Estimated by a model fitted to DFT

surrogate HSE gives the Ga_Al–Re_Al center in α-alumina (R-3c, No. 167) a binding energy (positive if they attract) (Ga_Al(0) + Re_Al(+3) → Ga_Al–Re_Al(+3)) of -0.04 eV. surrogate HSE predicts that the La_Hf–O_i center in monoclinic hafnium oxide (P2_1/c, No. 14) has a binding energy (positive if they attract) (La_Hf(-1) + O_i(+2) → La_Hf–O_i(+1)) of 1.25 eV. estimated HSE predicts that the Cl_As–C_i center in zinc blende gallium arsenide (F-43m, No. 216) has a binding energy (positive if they attract) (Fermi level at the valence band's top) of 0.45 eV. ML-HSE gives the Bi_C–C_Si center in 3C-silicon carbide (F-43m, No. 216) a binding energy (positive if they attract) (Bi_C(0) + C_Si(0) → Bi_C–C_Si(0)) of 2 eV. ML-HSE predicts that the Se_O–K_i center in monoclinic zirconia has a binding energy (positive if they attract) (Fermi level at mid-gap) of 0.23 eV. estimated HSE predicts that the P_Ge–N_i center in diamond-cubic germanium (Fd-3m, No. 227) has a binding energy (positive if they attract) (P_Ge(+1) + N_i(0) → P_Ge–N_i(+1)) of 0.42 eV. ML-HSE gives Be on C's site next to Ti on C's site in C (Fd-3m) a binding energy (positive if they attract) (between neutral defects) of 4.03 eV. surrogate HSE gives a vacancy of O next to interstitial N in beta-Ga2O3 (C2/m) a binding energy (positive if they attract) (v_O(+2) + N_i(-1) → v_O–N_i(+1)) of 2.86 eV. ML-estimated HSE gives Zr on Sn's site next to a vacancy of O in α-SnO (P4/nmm) a binding energy (positive if they attract) (Fermi level at mid-gap) of -0.09 eV. surrogate HSE gives the Ga_O–Mn_i center in monoclinic IGZO (InGaZnO4) (P2/m, No. 10) (an ordered alloy) a binding energy (positive if they attract) (Fermi level at mid-gap) of -0.26 eV. ML-estimated HSE gives the Fe_Ga–P_Ga center in α-gallium nitride a binding energy (positive if they attract) (Fermi level at mid-gap) of 0.06 eV. estimated HSE predicts that F on P's site next to Y on Ga's site in zinc-blende GaP (F-43m) has a binding energy (positive if they attract) (Fermi level at the valence band's top) of 0.91 eV.